Calculated results with some random noise added

1. monoclinic HfO2 (P21/c), In on Hf's site next to interstitial Li: approximate HSE binding energy for neutral pair from neutral constituents (> 0 is attractive) 5.18 eV